At the ML-r2SCAN+rVV10 with HSE06 band edges level, Cu(001) in contact with ilmenite-type ZnTiO$_3$(0001) shows an electron barrier of 1.83 eV.

At the ML-r2SCAN level, Fe3Al on amorphous ZrO2 (remark: a learned potential made the glass; this method failed a lab check) shows an effective work function of 4.00 eV.

According to ML-r2SCAN+rVV10, NaCl-type neodymium antimonide has a plasma frequency of 2.11 eV.

According to ML-r2SCAN, CrB deposited on InAlAs$_2$(001) has an interface energy of 2.18 J/m².